# Machine-learning estimates for known or invented materials

- CdSe/In0.25Ga0.75As on GaAs(001): ML-HSE06+SOC (remark: this method failed a lab check) electron barrier from the first layer into the second 0.35 eV